A fitted model's guesses for possibly hypothetical materials (not calculations)

Calculations on the F6 Se1 Sr4(112̄0) surface (space group P6₃mc) with ML-r2SCAN+rVV10 yield a surface energy γ of 0.61 J/m2. With ML-r2SCAN with hybrid band edges, we obtain for the amorphous La₀.₇Si₀.₃O₁.₆₅/MoSe₂ monolayer interface (remark: a learned potential made the glass; this method failed a lab check) a band offset CBM(La₀.₇Si₀.₃O₁.₆₅) − CBM(MoSe₂) of 3.29 eV. Calculations on the Al1 Er1 Ru9 Zn4(0001) surface (space group P6₃mc) with ML-r2SCAN meta-GGA yield an electron work function of 4.08 eV. Calculations on the NbS₂/GaTe monolayer contact with ML-r2SCAN+rVV10 yield an unrelaxed work of separation W_sep of 0.29 J/m2. With ML-r2SCAN with HSE06 band edges, we obtain for GaN(0001̄) with a NiZn overlayer (remark: this method failed a lab check) a barrier height Φ_Bn of 1.50 eV. Calculations on the As(0001)/PtSe₂ monolayer contact with ML-r2SCAN+rVV10 yield an unrelaxed work of separation W_sep of 0.29 J/m2. Calculations on the (001) surface of SrSc2Bi2 (space group I4/mmm) with ML-r2SCAN meta-GGA yield a Cl adsorption energy (r2SCAN) of -2.70 eV. Calculations on selenium-site sulfur (S_Se) in B1 Rb1 Se3 (space group P2₁/c) with ML-r2SCAN+rVV10 with HSE06 band edges (remark: further charges may be stable) yield an ε(+1/0) − E_v of 0.02 eV. With ML-r2SCAN with HSE06 band edges, we obtain for oxygen-site fluorine (F_O) in As1 Co1 O4 (space group I4₁/a) (growth conditions giving the lowest defect formation energy) (remark: further charges may be stable) a defect formation energy with E_F halfway between the VBM and CBM of 0.49 eV. With ML-DFT (PBEsol), we obtain for the Cu3 Fe6 O1 S2 Se6(311) surface (space group Cmm2) a surface energy γ of 0.49 J/m2. With ML-r2SCAN+rVV10, we obtain for a-Si₀.₈₆Hf₀.₁₄O₀.₂₇N₁.₁₅₃ (remark: a learned potential made the glass) a mass density of 4.03 g/cm3. With ML-r2SCAN meta-GGA, we obtain for the Ga1 N3 Zr6(100) surface (space group P2₁/m) a surface energy γ of 1.72 J/m2.